Estimates for ideal, clean interfaces

At the estimated r2SCAN+rVV10 level, strontium molybdate (001) (scheelite type) covered by beryllium(0001) (remark: this method failed a lab check: a work of adhesion's change between two substrates) shows an ideal work of separation of 0.46 J/m^2.

At the estimated r2SCAN+rVV10 level, a technetium(0001)/yttrium nitride (100) stack (remark: this method failed a lab check: work of separation) shows an ideal work of separation of 2.2 J/m^2.

According to estimated r2SCAN+rVV10, an iridium triarsenide (110)/strontium chloride (110) stack has an ideal work of separation of 0.62 J/m^2.

At the estimated r2SCAN+rVV10 level, a bismuth iridate (111)/ruthenium(0001) stack shows an ideal work of separation of 3.08 J/m^2.